Predictions of a model fitted to DFT for known or invented materials (not calculations)

Compound  Space group  System  Functional  Defect formation energy [eV]
RaHfB2O6  R-3c  neutral vacant O site (Va_O), O-rich  ML-DFT-r2SCAN  6.57
Sr3Si2As4  C2/c  neutral vacant As site (Va_As), As-rich  ML-r2SCAN+rVV10  3.08
silver orthovanadate (Ag3VO4)  P-43n  neutral vacant O site (Va_O), O-rich  ML-DFT-HSE06  2.77
PdAuLu  P-62m  neutral vacant Pd site (Va_Pd), Pd-rich  ML-DFT-r2SCAN  1.43
Ir2La5O12  C2/m  neutral vacant O site (Va_O), O-rich  ML-DFT-r2SCAN  2.99
InCuPdMg  F-43m  neutral vacant Pd site (Va_Pd), Pd-rich  ML-DFT-r2SCAN  1.21
InSnSe3  P-31m  neutral Sn vacancy, Sn-rich  ML-r2SCAN+rVV10  2.03
Fe5Ni2K5O12  Cm  neutral vacant O site (Va_O), O-rich  ML-r2SCAN+U  3.71
SnPdTi  F-43m  neutral vacant Sn site (Va_Sn), Sn-rich  ML-DFT (LDA)  4.35
Ta2Ag3Cs6SbTe12  Cc  neutral vacant Ag site (Va_Ag), Ag-rich  ML-r2SCAN+rVV10  0.98
Ca5SnS6  C2/m  neutral Sn vacancy, Sn-rich  ML-DFT-r2SCAN  2.04
Hf4CrC5  R-3m  neutral C vacancy, C-rich  ML-DFT-r2SCAN  0.30
PtNiS2  P21/c  neutral vacant S site (Va_S), S-rich  ML-DFT-r2SCAN  3.09
Ga2SiSe  I-42d  neutral vacant Se site (Va_Se), Se-rich  ML-r2SCAN+rVV10  3.63
copper germanate (CuGeO3)  R-3  neutral vacant O site (Va_O), O-rich  ML-DFT-r2SCAN  3.42
Ca2PtTiGe2O10  Pc  neutral O vacancy, O-rich  ML-DFT-r2SCAN  2.27
AlSiTe  R-3m  neutral Te vacancy, Te-rich  ML-r2SCAN+rVV10  3.20
CrAlS3  P-31m  neutral vacant S site (Va_S), S-rich  ML-r2SCAN+rVV10  3.25
ordered CdS0.2Se0.8  I-4  neutral vacant Se site (Va_Se), Se-rich  ML-r2SCAN+rVV10  2.95
In3RhLa  Pm-3n  neutral vacant La site (Va_La), La-rich  ML-DFT-r2SCAN  3.10
NiEu3  Pnma  neutral vacant Ni site (Va_Ni), Ni-rich  ML-DFT-r2SCAN  0.39
Gd6P3Se2S  C2/m  neutral vacant P site (Va_P), P-rich  ML-DFT-r2SCAN  4.45
barium metaniobate (BaNb2O6)  Pbam  neutral vacant O site (Va_O), O-rich  ML-DFT-r2SCAN  5.52
ZrSb2O7  P21/c  neutral vacant O site (Va_O), O-rich  ML-DFT-r2SCAN  2.94
ordered In0.4Ga0.5Al0.1  P4/m  neutral vacant In site (Va_In), In-rich  ML-DFT-r2SCAN  0.19
IrNi5Co3  I4/mmm  neutral vacant Ni site (Va_Ni), Ni-rich  ML-DFT-r2SCAN  1.55
LaSeP  Amm2  neutral P vacancy, P-rich  ML-DFT-r2SCAN  0.92
TiPb2O6  P2/c  neutral vacant Ti site (Va_Ti), Ti-rich  ML-DFT-r2SCAN  13.87
Al3Pd2Ca2  C2/m  neutral vacant Pd site (Va_Pd), Pd-rich  ML-DFT-r2SCAN  2.62
Al2GeS  I-42d  neutral vacant S site (Va_S), S-rich  ML-DFT-HSE06  4.17
Ag3Hf4Li4RbS12  R3m  neutral vacant Li site (Va_Li), Li-rich  ML-DFT-r2SCAN  2.83
SnCdRhLi  F-43m  neutral vacant Sn site (Va_Sn), Sn-rich  ML-DFT-r2SCAN  1.73